1. Ni3CaSn4O12 (Pm): ML-r²SCAN mean electron mass 0.31 m_e
2. C12H11IrO7 (P-1): ML-r2SCAN+rVV10 mean electron mass 5.9 m_e
3. Tl2Pd3Se4 (Fmmm): ML-r²SCAN mean electron mass 0.41 m_e
4. BNSO5F2 (P-1): ML-r²SCAN mean electron mass 17.1 m_e
5. MgS2O7 (P-1): ML-r2SCAN+rVV10 mean electron mass 0.61 m_e
6. K9AlB2P6 (C2/c): ML-r2SCAN+rVV10 mean electron mass 1.03 m_e
7. LaSbSe (P2221): ML-r²SCAN mean electron mass 0.257 m_e
8. KAgHfF6 (P312): ML-r²SCAN mean electron mass 0.70 m_e
9. K2CaZnAs2 (P-4m2): ML-r2SCAN+rVV10 mean electron mass 0.174 m_e
10. CsLiTiS3 (Cmcm): ML-r2SCAN+rVV10 mean electron mass 0.92 m_e
11. Y3ScS6 (Pnnm): ML-r²SCAN mean electron mass 0.57 m_e
12. P30H30Se8O6 (P-1): ML-r2SCAN+rVV10 mean electron mass 2.68 m_e
13. MgBeGa8S14 (Pmn21): ML-r²SCAN mean electron mass 0.32 m_e
14. C17H13FO4Se (P-1): ML-r2SCAN+rVV10 mean electron mass 7.5 m_e
15. TlCoO2 (Cmc21): ML-r²SCAN mean electron mass 3.1 m_e
16. LiEuC2N2O2 (Pmm2): ML-r²SCAN mean electron mass 1.84 m_e
17. C17H20N2 (P21): ML-r2SCAN+rVV10 mean electron mass 5.6 m_e
18. Tl3GeO3(NH2) (P-1): ML-r²SCAN mean electron mass 0.51 m_e
19. BaPa2CdO7 (C2/c): ML-r²SCAN mean electron mass 12.7 m_e
20. AgZnVO4 (I-4): ML-r²SCAN mean electron mass 1.78 m_e
21. CaCu2O3(O2) (P3): ML-r2SCAN+U mean electron mass 2.54 m_e
22. NaLiUCl6 (P-31c): ML-r2SCAN+U+rVV10 mean electron mass 34 m_e
23. barium tellurite (Cc): ML-r²SCAN mean electron mass 1.62 m_e
24. Ag2Ca3(HPO4)(PO4)2 (Ima2): ML-r2SCAN+U mean electron mass 0.58 m_e
25. Ge14H14N4O2 (P21/c): ML-r2SCAN+rVV10 mean electron mass 0.97 m_e
26. FeSiN2 (Pna21): ML-r²SCAN mean electron mass 6.0 m_e
27. In2CrVO6 (R3): ML-r2SCAN+U mean electron mass 2.51 m_e
28. rubidium magnesium triiodide (Cmc21): ML-r2SCAN+rVV10 mean electron mass 0.37 m_e
29. K3RuCl6 (C2/c): ML-r2SCAN+U+rVV10 mean electron mass 20.1 m_e
30. Rb6Mn3CoF18 (Cm): ML-r2SCAN+U mean electron mass 12.1 m_e
31. CaMn3F8 (P63/mcm): ML-r2SCAN+U+rVV10 mean electron mass 0.56 m_e
32. SrPb5I12 (P-1): ML-r2SCAN+rVV10 mean electron mass 0.56 m_e